Approximate values from a learned model for possibly hypothetical materials (not calculations):

With ML-r2SCAN shifted to the HSE06 gap, we obtain for SrTm2O4 (space group Pnma, #62) a linear absorption coefficient (direct transitions, 589 nm) of 0.0 per μm.
With ML-r2SCAN shifted to the HSE06 gap, we obtain for Al8ZnSi7O27 (space group Pnma, #62) a linear absorption coefficient (direct transitions, 589 nm) of 0.0 per μm.
Calculations on Rb2TlCrBr6 (space group Fm-3m, #225) with ML-r2SCAN+U+rVV10 shifted to the HSE06 gap yield a linear absorption coefficient (direct transitions, 589 nm) of 0.0 per μm.
Calculations on BiBr7 (space group P-1, #2) with ML-r2SCAN+rVV10 shifted to the HSE06 gap yield a linear absorption coefficient (direct transitions, 589 nm) of 0.0 per μm.
Calculations on TlMnBr3 (space group Cmc21) with ML-r2SCAN+rVV10 shifted to the HSE06 gap yield a linear absorption coefficient (direct transitions, 589 nm) of 0.0 per μm.
With ML-r2SCAN shifted to the HSE06 gap, we obtain for ZrO(SeO4) (space group Pnma, #62) a linear absorption coefficient (direct transitions, 589 nm) of 0.0 per μm.
Calculations on K5H15W6S4O30 (space group P21/c, #14) with ML-r2SCAN shifted to the HSE06 gap yield a linear absorption coefficient (direct transitions, 589 nm) of 0.0 per μm.
With ML-r2SCAN+U shifted to the HSE06 gap, we obtain for MnTeO3 (space group Pnma, #62) a linear absorption coefficient (direct transitions, 589 nm) of 0.0 per μm.